# ML estimates for known or invented materials

compound & space group & theory & remark & result \\
\hline
Li₂O(111) with a Cu(001) overlayer & - & ML-r²SCAN+rVV10 with HSE06 band edges & - & n-type Schottky barrier 4.61 eV \\
In₀.₅Al₀.₅As–In₀.₆₈₇₅Al₀.₃₁₂₅As₀.₆₈₇₅P₀.₃₁₂₅ heterointerface, coherently strained to (001)-oriented In₀.₅Al₀.₅As & - & ML-HSE06 + spin-orbit coupling & this method failed a lab check & valence band offset (In₀.₅Al₀.₅As relative to In₀.₆₈₇₅Al₀.₃₁₂₅As₀.₆₈₇₅P₀.₃₁₂₅) -0.01 eV \\
a-Al₃₃C₂₅H₄₂ (ρ = 1.384 g/cm³) & - & ML-r²SCAN+rVV10 & a learned potential made the glass & elastic modulus (E) 57 GPa \\
TmLuBi₆O₁₂ & C222₁ & ML-r2SCAN meta-GGA & - & hole effective mass mh* 2.24 m0 \\